compound	space group	system	method	ΔH_sol (elemental solute reference) [eV]
In	R-3m	dilute P solute	ML-r²SCAN+rVV10	0.71